ML-r²SCAN gives LaV2Fe10 intermetallic in I4_1/amd, No. 141 an ω_p of 2.48 eV.
ML-r2SCAN+rVV10 gives the cadmium tin antimonide CdSnSb2 in P-4m2, No. 115 an ω_p of 0.72 eV.
ML-r²SCAN gives HfSn2In intermetallic in P4/mmm, No. 123 an ω_p of 6.45 eV.
ML-r²SCAN predicts that Mg8VCu2 in C2/m has an ω_p of 3.52 eV.
ML-r²SCAN gives Sr3Ni16 intermetallic in P2/c, No. 13 an ω_p of 2.92 eV.
ML-r²SCAN gives Zr3Al2Fe2As6Pd21 in I4/mmm an ω_p of 2.63 eV.
ML-r2SCAN+rVV10 predicts that the strontium calcium indium phosphide SrCa6In4P7 in P4/mnc, No. 128 has an ω_p of 1.75 eV.
ML-r²SCAN gives Hf3Fe in Pnma an ω_p of 1.88 eV.
ML-r²SCAN predicts that the strontium rhodium silicide SrRh3Si7 in R-3c, No. 167 has an ω_p of 2.45 eV.
ML-r²SCAN predicts that CaAlZn5Cr4Cu3S8 in I-42m, No. 121 has an ω_p of 1.33 eV.
ML-r²SCAN gives the magnesium cobalt silicide Mg2Co3Si in R-3m, No. 166 an ω_p of 3.36 eV.
ML-r2SCAN+rVV10 predicts that the rubidium bismuth oxide Rb8BiO6 in R-3, No. 148 has an ω_p of 0.48 eV.